Estimates, from a fitted model

# ML-estimated volume per atom [Å³/atom]; ML-estimated highest phonon frequency [meV]; ML-estimated bulk modulus [GPa]
ZrNiN₂ (zirconium nickel nitride) is 10.44, 81.6, 197
ErCu3B2 is 12.18, 74.1, 144
BaCe₂CF₂ is 21.9, 56.0, 57
GdAl₆Fe₆ intermetallic is 14.13, 51.4, 133
GdZnNi intermetallic is 18.44, 26.3, 79
TaTe is 23.8, 25.4, 53
Ga₂Fe intermetallic (Cmcm) is 13.75, 34.9, 124
Rb₁.₉Au₀.₁GaSb₂ (rubidium gold gallium antimonide) is 37.7, 28.9, 19.3
TiVN₄ (titanium vanadium nitride) (P2/c) is 9.55, 111, 201
Pa-3 RuTe₁.₈Ce₀.₂ is 23.0, 29.8, 100
LaB₃(NdO₃)₄ is 12.97, 149, 137
Ga₂P₂.₈₅As₀.₁₅H₁₁O₁₃ is 9.94, 371, 29.6
Co₃Bi₆S₁₀I is 23.3, 40.1, 41.2
Cr₂Al₀.₀₃Ga₀.₉₇S (chromium aluminum gallium sulfide) is 14.56, 49.9, 106
TlH₂C₆Br₃O is 18.06, 405, 10.5
SrSnN2 is 14.64, 74.4, 130